Surrogate-model predictions

Calculations on the Al_Hf-S_O pair in o-HfO2 [Pca21] with ML-predicted HSE06 yield an equilibrium binding energy at mid-gap of 1.08 eV.